Predictions of a model fitted to DFT for real and hypothetical materials

Na2ScOsO6 (C2/m); ML-DFT (r2SCAN); electron-phonon resistivity at 300 K 73 micro-ohm cm
Pm-3m PaIr3(110) on Pnma ZrPtGe(001); ML-r2SCAN+rVV10 (remark: this method failed a lab check); work of interfacial separation 4.6 J m⁻²
Co(0001) on NiSi2(111) (fluorite structure); ML-r2SCAN+rVV10 (remark: this method failed a lab check); work of separation (WoS) 3.5 J m⁻²
Sb2ZnCrSe3S (Cm), at 300 K; ML-DFT (r2SCAN); κL (isotopically pure) 2.4 W/(m·K)
BiRu2Te2 (0001) surface (P63/mmc); an ML model of the study of adsorption in HSE06+D4 (starting from r2SCAN's structures); E_ads(F) from HSE06+D4 0.9 eV
Tc9Te2Ru4 (P321); ML-DFT (r2SCAN); formation energy from the elements 0.0 eV per atom
film of Ti3Au on ZnO(0001); ML-r2SCAN with HSE06 band edges (remark: this method failed a lab check); n-type Schottky barrier -0.7 eV
bilayer MnSe2; ML-r2SCAN+rVV10 (remark: this method failed a lab check); interlayer separation energy 0.32 J m⁻²
Hf6K2O13 (C2/m); ML-DFT (r2SCAN); average electron effective mass 2.5 mₑ
AgBiCr4O14 (I4); ML-r2SCAN+U; incompressibility 37 GPa
GeRb4Se6Si (Fdd2); ML-hybrid DFT (HSE06); estimated band gap 2.9 eV
Ba0.5Pb0.5Hf0.75Sn0.25O3/Ba0.5Ca0.5Hf0.25Sn0.75O3 heterojunction, pseudomorphic on KTaO3(001); an ML model of a dielectric-dependent hybrid + SOC (remark: this method failed a lab check); electron barrier from the first layer into the second layer 0.1 eV
Sc2Fe2GeSiB (Cm); ML-DFT (r2SCAN); plasma energy ħω_p 2.1 eV
AgBiMoO5 (110) surface (C2/c); ML-DFT (r2SCAN); ionization potential (IP) 5.9 eV
monolayer SnSe2 on As(0001); ML-r2SCAN+rVV10; work of separation without relaxation 0.3 J m⁻²
K3PaU2O9 (P-3m1), neutral O vacancy, O-rich; ML-DFT (r2SCAN); formation energy E_f 5.6 eV
Lu(OH)2I (I-42d), (211) surface; ML-r2SCAN+rVV10; ionization potential (IP) 5.5 eV
W(110)/NaCl(110) (rock salt type) interface; ML-r2SCAN+rVV10 (remark: this method failed a lab check); work of separation (WoS) 0.6 J m⁻²
Ca2P3Pd7Rh (I-4m2); ML-DFT (r2SCAN); incompressibility 139 GPa
AlP1−xSbx (x = 0.375)/Si1−xGex (x = 0.46875) heterojunction, pseudomorphic on Ge(110); ML-HSE06 + SOC (remark: this method failed a lab check); electron barrier from the first layer into the second layer 0.1 eV
rhodium diphosphide (P21/c), Si_P center; ML-r2SCAN with HSE06 band edges (remark: further charges may be stable); E(0/-1) - E_VBM 0.0 eV
film of TiCr2 on AlAs(001); ML-r2SCAN with HSE06 band edges (remark: this method failed a lab check); n-type Schottky barrier 0.8 eV
Cs2Se4W (R-3c); ML-DFT (r2SCAN); shear modulus 5 GPa
SrCaTe4 (P4/nbm); ML-r2SCAN+rVV10; shear modulus 23 GPa